Surrogate-model predictions

We ran estimated HSE06 on the 1NN complex of a single Ta atom replacing Zn with substitutional Sr on the Zn site in zinc-blende ZnS and found that its binding energy in the neutral charge state is 0.13 eV.
We ran estimated DFT-HSE06 on a defect pair of Nb on the Hf site and vanadium at an interstitial site in monoclinic HfO2 and found that its binding energy of the complex for (Nb_Hf–vanadium_i)^+ formed from Nb_Hf^0 + vanadium_i^+ (energy released on pairing) is 0.53 eV.
We ran ML-HSE06 on an In_Zr substitution paired with substitutional S on the O sublattice in monoclinic ZrO2 (space group P21/c) and found that its binding energy of the neutral pair is 1.62 eV.
When Ga occupying one B site paired with the Co interstitial at nearest-neighbour distance in bulk hexagonal BN is calculated with ML-estimated HSE06, the binding energy (positive if they attract) (Ga_B(0) + Co_i(+2) → Ga_B–Co_i(+2)) is 0.41 eV.
When a nearest-neighbor pair of a K_Mg substitution and C on the Mg site in rock-salt MgO is calculated with ML-estimated HSE06, the binding energy (positive if they attract) (C_Mg(0) + K_Mg(-1) → C_Mg–K_Mg(-1)) is 0.83 eV.
When the Ca_Si-Re_Si pair in α-quartz SiO2 (space group P3221) is calculated with estimated HSE06, the defect-pair binding energy for Ca_Si(0) + Re_Si(+2) → Ca_Si–Re_Si(+2) is 2.01 eV.
When the complex formed by a substitutional S impurity and a substitutional vanadium impurity in diamond cubic Si is calculated with ML-estimated HSE06, the pairing energy (EF at the VBM, positive means attraction) is 0.5 eV.
When a complex of an As_O substitution and molybdenum substituting for indium in bixbyite In2O3 (space group Ia-3) is calculated with ML-HSE06, the pair binding energy (As_O(-1) + Mo_In(+2) → As_O–Mo_In(+1)) is 1.6 eV.
We ran ML-estimated HSE06 on Fe on the Ga site paired with an extra, interstitial K atom in wurtzite GaN and found that its stabilization energy of the pair in Fe_Ga(0) + K_i(+1) → Fe_Ga–K_i(+1) is 0.11 eV.
We ran ML-predicted HSE06 on Ga substituting for P paired with P occupying one In site at nearest-neighbour distance in zinc-blende InP and found that its fixed-charge binding energy for Ga_P(0) + P_In(+2) → Ga_P–P_In(+2) is 1.26 eV.
When Y on Zn's site next to a vacancy of Zn in zincite (ZnO) is calculated with ML-predicted HSE06, the binding energy with the Fermi level at the valence band's top is 0.2 eV.
We ran ML-predicted HSE06 on the K_Ga-Y_Zn complex in crystalline InGaZnO4, with Ga and Zn ordered in rows and found that its fixed-charge binding energy (q = -1) is 0.73 eV.
When chlorine at a germanium site paired with a Sb_Ge substitution in diamond-cubic Ge (space group Fd-3m) is calculated with ML-estimated HSE06, the binding energy, neutral complex from neutral partners is 1.17 eV.
When La on Al's site next to Li on Al's site in sapphire (Al2O3) is calculated with estimated HSE06, the energy released by the reaction La_Al(0) + Li_Al(-1) → La_Al–Li_Al(-1) is 0.94 eV.
When a complex of carbon in place of one oxygen atom and iron in place of one gallium atom in β-Ga2O3 is calculated with ML-predicted HSE06, the pair binding energy (C_O(+4) + Fe_Ga(+1) → C_O–Fe_Ga(+5)) is 0.16 eV.
We ran ML-estimated HSE06 on O on C's site next to Se on Si's site in 4H-SiC and found that its binding energy when E_F lies at the conduction band's bottom is 2.44 eV.